compound & symmetry & method & remark & estimated band-gap energy [eV] \\
\hline
monoclinic Ba1 Dy2 Fe2 S7 Zn1 & No. 5 & ML-HSE06 & 4f levels left out & 2.24 \\
Cs3IrF7 & Cm & ML-HSE06 & - & 2.19 \\
rhombohedral F16 Nb1 P1 V2 & No. 148 & ML-HSE06 & - & 3.13 \\
trigonal Ir2 O6 Sn1 & No. 162 & ML-HSE06 & - & 0.00 \\
monoclinic Ga5 I6 Na1 & No. 12 & ML-HSE06 with spin-orbit coupling & - & 1.83 \\
RbGdMo2O8 & P-1 & ML-HSE06 & - & 5.01 \\
GeMn2O5 & Pmmn & ML-HSE06 & - & 2.85 \\
cubic Ag2 Cs2 F16 Rb9 Sb1 & No. 225 & ML-HSE06 & - & 4.31 \\
tetragonal B1 Bi1 Hf3 O16 Si3 & No. 115 & ML-HSE06 & - & 2.08 \\
orthorhombic Ba3 Cl3 N1 & No. 62 & ML-HSE06 & - & 2.76 \\
rhombohedral Rh1 S8 Sn4 & No. 166 & ML-HSE06 & - & 0.00 \\
orthorhombic Br3 Cl4 Fr3 Sn2 & No. 44 & ML-HSE06 & - & 1.66 \\
BeZnH4 & P42/mnm & ML-HSE06 & - & 4.72 \\
tetragonal Be11 Hg2 Po1 Se15 Zn3 & No. 115 & ML-G0W0 with spin-orbit coupling & - & 2.20 \\
SrYbIn5CoSn & P3m1 & ML-HSE06 & - & 0.00 \\
triclinic Br5 Mn4 S2 & No. 2 & ML-HSE06 & - & 1.41 \\
triclinic Ag12 Be5 Ge6 Pb1 Se24 & No. 1 & ML-HSEsol & - & 1.43 \\
monoclinic Cl5 I3 Rb6 Zn1 & No. 13 & ML-HSE06 & - & 4.78 \\
monoclinic Bi1 Li2 O13 Ta1 Zr3 & No. 4 & ML-HSE06 & - & 2.72 \\
rhombohedral La3 O14 Sn4 Y1 & No. 166 & ML-HSE06 & - & 4.55 \\
monoclinic Ag2 Rb1 S1 Se3 V1 & No. 5 & ML-G0W0 with spin-orbit coupling & - & 1.59 \\
cubic Cu2 Ta1 Te4 & No. 217 & ML-HSE06 & - & 0.00 \\
Sn26H20B2Br2S4O4 & P-1 & ML-HSE06 & - & 1.26 \\
Sn2RhF8 & C2/m & ML-HSE06 & - & 1.48 \\
tetragonal Hf2 N2 O1 & No. 139 & ML-HSE06 & - & 3.08 \\
K3Sc3ZrS8 & R-3m & ML-G0W0 with spin-orbit coupling & - & 3.03 \\
tetragonal Br2 Cl1 Ge1 Rb1 & No. 123 & ML-HSE06 & - & 0.78 \\
FrAsH & P1 & ML-HSE06 & - & 1.75 \\
KBaScSi2O7 & P21/c & ML-HSE06 & - & 6.50 \\
orthorhombic Eu3 P1 Te2 & No. 39 & ML-HSE06 & - & 0.13 \\
orthorhombic Ge2 O7 Se2 & No. 74 & ML-HSE06 & - & 3.57 \\
Li2In5Sb3Te4 & I-4m2 & ML-HSE06 & - & 0.99 \\